Values estimated by a neural network.

Compound & Functional & Remark & Electron barrier height [eV] \\
\hline
PtSi on ZnTe(001) & ML-r²SCAN with HSE06 band edges & this method failed a lab check & 1.26 \\